Neural-network predictions (not simulated directly)

MgZn3Rh2CO9 (Pnma) by ML-r²SCAN, of the electrons alone, at long wavelengths → refractive index n 2.33
KInO₂ (I4₁/amd) by ML-DFT (r2SCAN) → refractive index n 1.92
Ga₂Ni₅HgGeO₁₁ (C2/c) by ML-DFT (r2SCAN) → refractive index n 2.27
Y₂Hf₆Ti₃Mo₂N₁₈ (C2/m) by ML-DFT (r2SCAN) → refractive index n 3.10
La₄Pr₂S₃O₆ (P6₃/mmc) by ML-DFT (r2SCAN) → refractive index n 2.24
YAu₈La₇S₁₆ (Pm) by ML-r²SCANh, of the electrons alone, at long wavelengths → refractive index n 2.50
Gd2GeO5 (P21/c) by ML-DFT (PBEsol) → refractive index n 2.07
Y₃CuCSe₇ (P6₃) by ML-hybrid DFT (HSE06) → refractive index n 2.74
Mn₃Ga₂O₆ (R3m) by ML-DFT (r2SCAN) → refractive index n 2.12
Ca₃TiV₂FeO₁₂ (Cmc2₁) by ML-hybrid DFT (HSE06) → refractive index n 2.03
ScGaO₃ (P6₃/mmc) by ML-hybrid DFT (HSE06) → refractive index n 1.97
Ra₂SrWO₆ (R3̄) by ML-DFT (r2SCAN) → refractive index n 2.03
Ba₂SrCa₃Ti₆O₁₈ (P3̄m1) by ML-DFT (r2SCAN) → refractive index n 2.35
VCrF₆ (Fm3̄m) by ML-hybrid DFT (HSE06) → refractive index n 1.530
GdYRhAlO6 (P-1) by ML-HSE06, of the electrons alone, at long wavelengths → refractive index n 2.16
AgFeSnTe4 (I-4) by ML-r²SCAN and r²SCAN+rVV10 → refractive index n 3.69